ML estimates for materials that may not exist (not calculations).

compound, space group, case, functional, heat-capacity-weighted phonon–phonon linewidth in per cent of frequency
Ni2HfO2Se2, I4/mmm, calculated at 300 K, ML-r2SCAN, 3.4